Estimates, from a fitted model

Columns: ML-estimated shear modulus [GPa]; ML-estimated volume per atom [Å³/atom]
chalcopyrite magnesium germanium phosphide = 32.8 22
Ho₂Al₂Co₃ = 48.4 16.9
Yb0.01Pr0.99 = 14.3 35
Ti2SCl2O5 = 16.5 17.2
InAs₀.₅₁Sb₀.₄₉ [F-43m] = 25.2 31
LuHg₂ = 32.2 22
SrPtO3 = 64 12.4
Rb₅GaO₄ = 12.0 22
LiCdCl3 = 11.5 22
Cu₂Ga₀.₀₂Ge₀.₉₈S₃ = 30.0 18.6
Cd₂Ni₂₅ [P-4n2] = 73 11.5
SnCd2 [Fm-3m] = 15.7 26
Zr₀.₁Hf₀.₉Si = 103 17.1
Al₂BaO₇Tm₂ = 96 12.0
Zr₃Si₀.₅Ge₀.₅C₂ [P6₃/mmc] = 119 15.0
LuFeMoO6 = 44.7 12.9